Estimated by a model fitted to DFT

Crystal & Functional & Remark & Work of separation [J m-2] \\
\hline
P6$_{3}$/mmc niobium diselenide (0001)/Pnma dicalcium germanide (001) & ML-estimated r²SCAN+rVV10 & this method failed a lab check: work of separation & 1.34 \\
scandium(0001) coating on CrB-type tantalum monoboride (111) & ML-estimated r²SCAN+rVV10 & this method has passed no lab check, and failed one on pairs that react & 4.12 \\
P6$_{3}$/mmc trititanium aluminide (20-21)/Pm-3m NbRh$_{3}$(100) & ML-estimated r²SCAN+rVV10 & - & 5.9 \\
P4/nmm barium hydride chloride (001)/Ia-3 indium oxide (100) & ML-estimated r²SCAN+rVV10 & - & 0.86 \\
Pnnm copper diselenide (101)/C2/m titanium monoxide (20-1) & ML-estimated r²SCAN+rVV10 & - & 2.83 \\
P4/nmm praseodymium oxyiodide (001)/R-3m RbTmO$_{2}$(0001) & ML-estimated r²SCAN+rVV10 & - & 0.15 \\
P-4m2 AlInP2(001) [zincblende (100)] on Fd-3m Ge(100) & ML-estimated r²SCAN+rVV10 & - & 1.47 \\
P63/mmc CuS(0001) on F-43m CdTe(100) & ML-estimated r²SCAN+rVV10 & this method failed a lab check: work of separation & 0.61 \\
P63/mmc Mg(0001) on Cmcm CaSO4(001) & ML-estimated r²SCAN+rVV10 & this method failed a lab check: work of separation & 0.35 \\
P6/mmm YCu5(11-21) on P42/mnm TaO2(100) & ML-estimated r²SCAN+rVV10 & - & 1.63 \\
P-43m Cu$_{3}$VS$_{4}$(110)/C222$_{1}$ barium metaniobate (010) & ML-estimated r²SCAN+rVV10 & - & 0.67 \\
antimony(0001) coating on molybdenum disilicide-type molybdenum disilicide (001) & ML-estimated r²SCAN+rVV10 & this method has passed no lab check, and failed one on pairs that react & 0.95 \\